Learned estimates of DFT results for known or invented materials.

ML-r²SCAN gives orthorhombic Ti17O32 [Imm2] an E_coh of 6.80 eV atom⁻¹.
ML-r²SCAN gives monoclinic Au4ZnAl [C2/c] an E_coh of 3.32 eV atom⁻¹.
ML-r2SCAN+rVV10 predicts that monoclinic Rb3Ba2TaO6 [C2/m] has an E_coh of 5.24 eV atom⁻¹.
ML-r²SCAN gives Rb2HfW3O12 [R-3m] an E_coh of 6.31 eV atom⁻¹.
ML-r²SCAN gives Tl2AcIrO6 [I4/mmm] an E_coh of 4.76 eV atom⁻¹.
ML-r2SCAN+rVV10 gives orthorhombic KMg(OCN)3 [Pnma] an E_coh of 5.60 eV atom⁻¹.
ML-r²SCAN gives Zn2Ga2Ni3AgAu [P3m1] an E_coh of 3.35 eV atom⁻¹.
ML-r2SCAN+rVV10 gives monoclinic CuSbTe3 [P21/m] an E_coh of 2.92 eV atom⁻¹.
ML-r²SCAN gives cubic Zn8In2P6N [P-43m] an E_coh of 2.64 eV atom⁻¹.
ML-r²SCAN predicts that Li2Mn [Immm] has an E_coh of 2.08 eV atom⁻¹.
ML-r²SCAN gives Ba2LaCuN [P4/mmm] an E_coh of 3.77 eV atom⁻¹.
ML-r²SCAN predicts that monoclinic CaMgN2 [C2/m] has an E_coh of 4.11 eV atom⁻¹.
ML-r2SCAN+rVV10 predicts that monoclinic C9H14Br2N4 [P21/m] has an E_coh of 4.45 eV atom⁻¹.
ML-r2SCAN+rVV10 predicts that monoclinic C17H14ClVO [P21] has an E_coh of 5.19 eV atom⁻¹.
ML-r²SCAN predicts that monoclinic Co2Sc2NbN5 [C2/m] has an E_coh of 5.91 eV atom⁻¹.
ML-r²SCAN gives trigonal Ba5Ta4O15 [P-3c1] an E_coh of 6.85 eV atom⁻¹.
ML-r²SCAN gives monoclinic ZrSi4Mo3WC2 [P21] an E_coh of 6.26 eV atom⁻¹.
ML-r²SCAN gives orthorhombic Ba7Ru3 [Pnma] an E_coh of 3.17 eV atom⁻¹.
ML-r²SCAN predicts that cubic Tm2TiNb2Cd2Au4 [Fm-3m] has an E_coh of 4.19 eV atom⁻¹.
ML-r²SCAN gives orthorhombic Pd8Te2Se [Imm2] an E_coh of 3.86 eV atom⁻¹.
ML-r²SCAN predicts that BaSrSi3Pt [Pmm2] has an E_coh of 4.63 eV atom⁻¹.
ML-r2SCAN+rVV10 predicts that monoclinic IrICl2 [C2/m] has an E_coh of 3.42 eV atom⁻¹.
ML-r²SCAN predicts that orthorhombic Hf2Zr4Ti12P15Au9 [Amm2] has an E_coh of 5.16 eV atom⁻¹.
ML-r²SCAN gives rhombohedral SrAg3Mn4O12 [R-3] an E_coh of 4.47 eV atom⁻¹.